Estimates from a network trained on simulations for materials that may not exist.

ML-r2SCAN+rVV10 run on Ga12Ag7Se81 glass (at.%) (remark: a learned potential made the glass) finished: Young's modulus E = 20.2 GPa
ML-hybrid DFT (HSE06) run on (2 0 -1) AuSc2NpO8 surface (space group C2/m, no. 12), from the bulk band edges finished: ionization potential (IP) = 8.08 eV
ML-DFT (r2SCAN) run on BaCa3Te7Rh7Pb7 (space group C2, no. 5) finished: shear modulus G = 30.8 GPa
ML-DFT (r2SCAN) run on YPd5Zr2 (space group I4/mmm, no. 139) finished: predicted band gap = 0.00 eV
ML-r2SCAN+rVV10 run on (0 0 1) RuPSe surface (space group P2_1/c, no. 14) finished: ionization potential (IP) = 5.32 eV
ML-DFT (r2SCAN) run on WRe2Sb (space group P-6m2), (0001) surface finished: workfunction = 4.77 eV
ML-r2SCAN with HSE06's shift run on Ge29As22Se49 glass (at.%) (remark: a learned potential made the glass; this method failed a lab check) finished: predicted optical gap E_opt from Tauc extrapolation = 1.24 eV
ML-r2SCAN+rVV10 run on Si(SO4)2 (space group C2/c, no. 15), neutral V(Si), Si-rich finished: E_f = 13.43 eV